A fitted model's guesses for known or invented materials (not first-principles results).

We ran ML-r2SCAN+rVV10 on amorphous Ag–Ge–Te–S (16 at.% Ag, 13 at.% Ge, 60 at.% Te and 11 at.% S) (remark: a learned potential made the glass) and found that its density is 5.91 g/cm³.
When amorphous Al92P8 oxide is calculated with ML-r2SCAN+rVV10 (remark: a learned potential made the glass), the density is 3.08 g/cm³.
We ran ML-r2SCAN+rVV10 on amorphous As–Te–Se (10 at.% As, 46 at.% Te and 44 at.% Se) (remark: a learned potential made the glass) and found that its density is 5.09 g/cm³.
We ran ML-r2SCAN+rVV10 on amorphous WSiOx (W:Si = 74:26) (remark: a learned potential made the glass) and found that its density is 4.69 g/cm³.
When amorphous ZnAlGaGeOx (Zn:Al:Ga:Ge = 56:22:16:6) is calculated with ML-r2SCAN+rVV10 (remark: a learned potential made the glass), the density is 4.79 g/cm³.
When amorphous Si-Sr-O-N (cation ratio Si:Sr = 61:39, N/(N+O) = 0.67) is calculated with ML-r2SCAN+rVV10 (remark: a learned potential made the glass), the density is 3.66 g/cm³.
When amorphous titanium zirconium oxide (Ti0.58Zr0.42O2) is calculated with ML-r2SCAN+rVV10 (remark: a learned potential made the glass), the density is 4.65 g/cm³.
When amorphous Ga–Te–Se (5 at.% Ga, 73 at.% Te and 22 at.% Se) is calculated with ML-r2SCAN+rVV10 (remark: a learned potential made the glass), the density is 5.45 g/cm³.
When amorphous Ti–Co–Zr–P (28 at.% Ti, 26 at.% Co, 25 at.% Zr and 21 at.% P) is calculated with ML-DFT-r2SCAN (remark: a learned potential made the glass), the density is 6.23 g/cm³.
When amorphous La55Al35B10 oxynitride with 68% N is calculated with ML-r2SCAN+rVV10 (remark: a learned potential made the glass), the density is 5.27 g/cm³.
We ran ML-r2SCAN+rVV10 on amorphous Al–As (82 at.% Al and 18 at.% As) (remark: a learned potential made the glass) and found that its density is 3.53 g/cm³.
When amorphous Al-Si-O-N (cation ratio Al:Si = 62:38, N/(N+O) = 0.33) is calculated with ML-r2SCAN+rVV10 (remark: a learned potential made the glass), the density is 2.97 g/cm³.
When amorphous Al–Te (36 at.% Al and 64 at.% Te) is calculated with ML-r2SCAN+rVV10 (remark: a learned potential made the glass), the density is 4.70 g/cm³.
We ran ML-r2SCAN+rVV10 on amorphous P–Se–S (37 at.% P, 42 at.% Se and 21 at.% S) (remark: a learned potential made the glass) and found that its density is 3.26 g/cm³.
We ran ML-r2SCAN+rVV10 on amorphous aluminum scandium oxide (Al0.82Sc0.18O1.5) (remark: a learned potential made the glass) and found that its density is 3.27 g/cm³.
We ran ML-r2SCAN+rVV10 on amorphous SnZnGaAlOx (Sn:Zn:Ga:Al = 40:28:21:11) (remark: a learned potential made the glass) and found that its density is 5.81 g/cm³.